Rough figures, taken from calculations and perturbed at random

## 4H-SiC (space group P63mc), Ge on Si's site next to Si on C's site
approximate HSE06 hybrid DFT results
remark: Ge_Si–Si_C(+1) can rearrange into a lower defect; Ge_Si–Si_C(0) can rearrange into a lower defect
transition level above valence band (+1/0): -0.08 eV